Q: What does an ML model of the study of a defect (r²SCAN, against HSE06's band edges) give for a Na interstitial (Na_i) in RbZnPO4 (rubidium zinc phosphate) in P21, no. 4 (remark: further charges may be stable)?
A: The defect's formation energy in mid-gap, under the growth that favours it is -0.02 eV.

Q: What does ML-r²SCAN+rVV10 give for Pb(001) on N-ended TaN(10−12) (tungsten carbide structure) (remark: this method failed a lab check)?
A: The work of separation is 0.86 J/m².

Task: estimate the ML-RPBE result for the (103) facet of Sc2ErSi2 in I4/mmm, no. 139.
Answer: adsorption energy of OOH by RPBE 1.48 eV

Task: estimate the ML-r²SCAN, quasi-harmonic to first order result for LuAlB2O6 in R-3, no. 148.
Answer: mean linear thermal expansion at 300 K by r2SCAN 4.5 10⁻⁶/K

Task: estimate the ML-HSE06+SOC result for the junction between Al0.0625Ga0.9375As0.5P0.5 and Si0.28125Ge0.59375Sn0.125 on a (110) Si substrate (remark: this method failed a lab check).
Answer: hole barrier from the first layer into the second -0.94 eV

Q: What does ML-r²SCAN give for the (011) facet of ClMgBi in Pbca, no. 61?
A: The surface energy is 0.23 J/m².

Q: What does ML-r²SCAN+U give for AlCoCa3O6 in R-3c, no. 167?
A: The electronic permittivity is 4.10.

Q: What does ML-r²SCAN+rVV10 give for As18H14FSbO2 in P-1, no. 2?
A: The mean electron mass is 1.26 electron masses.

Q: What does ML-r²SCAN, quasi-harmonic to first order give for AuTaGe in Pnma, no. 62?
A: The mean linear thermal expansion at 300 K by r2SCAN is 11.2 10⁻⁶/K.

Q: What does ML-r²SCAN with HSE06 band edges give for a missing Ta atom (v_Ta) in TaAgO2 in P63/mmc, no. 194 (in the growth that favours it most) (remark: further charges may be stable)?
A: The formation energy with Fermi level in mid gap is 3.04 eV.

Q: What does an ML model of the study of a defect (r²SCAN, against HSE06's band edges, with one trapped carrier's self-interaction removed) give for Mg substituting for Ga (Mg_Ga) in ordered In0.5Ga1.5O3 in P-1, no. 2 (remark: further charges may be stable)?
A: The defect's formation energy in mid-gap, under the growth that favours it is 1.19 eV.

Task: estimate the ML-r²SCAN result for PbSrC in Cmcm, no. 63.
Answer: estimated band gap 0.00 eV

Task: estimate the ML-r²SCAN result for non-crystalline Hf17.8La15.3Al8.3O34N24.6 (remark: a learned potential made the glass).
Answer: static dielectric constant 22.0

Task: estimate the ML-r²SCAN result for NiCaSi in Pnma, no. 62.
Answer: resistivity at 300 K 39.5 μΩ cm

Task: estimate the ML-r²SCAN result for the (110) facet of Na3SF in Im-3, no. 204 (from the bulk band edges).
Answer: ionization potential 4.03 eV

Task: estimate the ML-r²SCAN result for Na7CuAg5Ge14Pd21 in Cm, no. 8.
Answer: plasma frequency 3.57 eV

Q: What does ML-r²SCAN give for Ti3Sc/a-HfO2 (remark: a learned potential made the glass)?
A: The unrelaxed work of separation is 4.27 J/m².

Q: What does ML-r²SCAN give for AlTaO4 (aluminum tantalate) in P2/c, no. 13?
A: The mean electron mass is 1.54 electron masses.

Task: estimate the ML-r²SCAN+D3 result for non-crystalline germanium-tellurium-sulfur (43 at.% Ge, 8 at.% Te and 49 at.% S) (remark: a learned potential made the glass).
Answer: estimated gap without tail states 1.72 eV

Task: estimate the ML-r²SCAN+D3 result for non-crystalline barium-silicon-antimony-tellurium (6 at.% Ba, 12 at.% Si, 3 at.% Sb and 79 at.% Te) (remark: a learned potential made the glass).
Answer: formation energy -0.06 eV/atom

Q: What does ML-HSE give for Mn2BeAgO6 in Cmmm, no. 65?
A: The estimated band gap is 0.05 eV.

Q: What does ML-r²SCAN and r²SCAN+rVV10 give for CaAl2Te2Se2 in P21?
A: The static permittivity is 11.9.

Task: estimate the ML-r²SCAN result for the (0001) facet of AlLaTe3 in R-3, no. 148.
Answer: surface energy 0.04 J/m²

Task: estimate the ML-r²SCAN result for the (010) facet of CdNb2O6 (cadmium metaniobate) in Pbcn, no. 60.
Answer: ionization potential 7.81 eV